Surrogate-model predictions

We ran surrogate HSE06 on the Cl_Se-C_i pair in zinc-blende ZnSe and found that its binding energy at E_F = the valence band's top is -0.73 eV.

When Mg on Hf's site next to Re on Hf's site in polar orthorhombic HfO2 is calculated with surrogate HSE06, the pair binding energy for a Fermi level at the conduction band's bottom is -1.27 eV.

We ran ML-estimated HSE06 on the nearest-neighbour configuration of Ag at a site normally held by Si and Al occupying one Si site in alpha-quartz SiO2 [P3221] and found that its charge-neutral pair binding energy is 1.29 eV.

When B on Sc's site next to F on O's site in C-type Sc2O3 is calculated with estimated HSE06, the binding energy (positive if they attract) (between neutral defects) is 1.05 eV.

When the Fe_Ga-H_i complex in zinc-blende GaP [F-43m] is calculated with ML-HSE06, the binding energy associated with Fe_Ga(-1) + H_i(-1) → Fe_Ga–H_i(-2) is -0.14 eV.

When one Y atom in place of a host Si atom as a nearest neighbour of a single O vacancy in sinoite (Si2N2O) is calculated with estimated HSE06, the binding energy associated with Y_Si(-1) + v_O(0) → Y_Si–v_O(-1) is 1.2 eV.

We ran estimated HSE06 on a complex of Cd replacing a C atom and a C atom at an interstitial site in 4H-SiC and found that its reaction energy gain for Cd_C(-1) + C_i(0) → Cd_C–C_i(-1) is 2.12 eV.

We ran ML-predicted HSE06 on S occupying one O site next to a single Cr interstitial in hexagonal La2O3 [P-3m1] and found that its binding energy (attraction positive) for S_O(0) + Cr_i(-1) → S_O–Cr_i(-1) is 0.56 eV.

We ran surrogate HSE06 on the C_O-Na_Ti complex in anatase TiO2 and found that its binding energy for C_O(+1) + Na_Ti(-3) → C_O–Na_Ti(-2) is 0.62 eV.

When interstitial C next to a Ga_i interstitial in beta-Ga2O3 [C2/m] is calculated with ML-HSE06, the binding energy when E_F lies at mid-gap is -0.72 eV.

We ran estimated HSE06 on a Sc_Al substitution next to tin substituting for aluminum in θ-Al2O3 [C2/m] and found that its complex binding energy for total charge +1 is 0.03 eV.

We ran ML-predicted HSE06 on a vacancy on the Zn sublattice and an extra Na atom between lattice sites side by side in zinc-blende ZnTe and found that its binding energy at E_F = the valence band's top is 0.35 eV.

When a vacancy of N next to a vacancy of N in wurtzite AlN is calculated with estimated HSE06, the stabilization energy of the pair in v_N(+1) + v_N(+1) → v_N–v_N(+2) is -0.35 eV.

When the first-neighbour pair formed by one N atom in place of a host As atom and Li at a site normally held by Al in zinc-blende AlAs [F-43m] is calculated with estimated HSE06, the neutral binding energy is 0.64 eV.

We ran ML-HSE06 on the Li_i-Li_i pair in germanium and found that its binding energy for all-neutral constituents is 0 eV.

We ran surrogate HSE06 on the nearest-neighbour configuration of substitutional Sn on the Ga site and the Na_i defect in zinc-blende GaAs [F-43m] and found that its pair binding energy at total charge 0 is -0.03 eV.

We ran ML-predicted HSE06 on an extra Co atom between lattice sites as a nearest neighbour of one Bi atom in place of a host Si atom in diamond cubic Si [Fd-3m] and found that its fixed-charge binding energy (q = +1) is -0.03 eV.

When the nearest-neighbour configuration of Br substituting for Te and an extra H atom between lattice sites in sphalerite-type CdTe is calculated with estimated HSE06, the stabilization energy of the pair in Br_Te(+1) + H_i(+1) → Br_Te–H_i(+2) is -0.04 eV.

We ran ML-predicted HSE06 on the As_Zr-C_i complex in monoclinic ZrO2 [P21/c] and found that its binding energy at E_F = mid-gap is 1.42 eV.

When Be on Zr's site next to P on Hf's site in HfZrO4 [Pc] (an ordered alloy) is calculated with ML-HSE06, the binding energy at E_F = mid-gap is 0.92 eV.

When a Cd_Y substitution next to a hydrogen interstitial in bixbyite Y2O3 is calculated with ML-HSE06, the binding energy for E_F pinned at the conduction band's bottom is -0.51 eV.

When Y on the Ga site beside substitutional Cd on the Ga sublattice in wurtzite GaN [P63mc] is calculated with ML-estimated HSE06, the binding energy evaluated at the conduction band's bottom is 0.01 eV.

We ran ML-estimated HSE06 on a complex of arsenic substituting for boron and an extra, interstitial cobalt atom in BN [F-43m] and found that its binding energy in the neutral charge state is 1.54 eV.

We ran ML-estimated HSE06 on Y replacing a Ge atom beside S in place of one O atom in α-quartz GeO2 [P3121] and found that its energy gain upon S_O(0) + Y_Ge(0) → S_O–Y_Ge(0) is 1.45 eV.

When a beryllium interstitial beside a Zr_Si substitution in zinc-blende SiGe (an ordered alloy) is calculated with ML-estimated HSE06, the binding energy for E_F pinned at the conduction band's bottom is 0.35 eV.

When As on Si's site next to interstitial vanadium (V, which isn't a vacancy) in beta-Si3N4 [P63/m] is calculated with ML-estimated HSE, the complex binding energy for As_Si^+1 + vanadium_i^+1 -> (As_Si-vanadium_i)^+2 (> 0 is attractive) is -0.38 eV.

When a complex of interstitial Cu and interstitial Fe in GaSb-I is calculated with surrogate HSE06, the fixed-charge binding energy (q = +1) is 0.2 eV.

We ran ML-estimated HSE06 on Sc in place of one W atom paired with a V_W vacancy in 2H-WS2 [P63/mmc] and found that its binding energy (positive if they attract) (Sc_W(-2) + v_W(-1) → Sc_W–v_W(-3)) is 0.29 eV.

When a vacancy of O next to interstitial Mn in c-In2O3 is calculated with ML-estimated HSE06, the energy released by the reaction v_O(+2) + Mn_i(0) → v_O–Mn_i(+2) is 0.59 eV.

When O at an interstitial site as a nearest neighbour of the N-on-C substitution in diamond is calculated with ML-estimated HSE06, the reaction energy gain for N_C(+1) + O_i(0) → N_C–O_i(+1) is 1.26 eV.